Surrogate-model predictions for known or invented materials.

Compound & Space group & Method & Fermi-level DOS including spin-orbit effects [per eV per atom] \\
\hline
La4NSb2 & P2_1/m & ML-r2SCAN+rVV10 & 0.48 \\
CaIn2Sn2 & Cmcm & ML-r2SCAN & 0.46 \\